La4Co2Pt (space group I-42d) by ML-r²SCAN → theoretical density 8.07 g/cm3
Ti16Mg7SbO48 (space group Fmmm) by ML-r²SCANh → theoretical density 4.14 g/cm3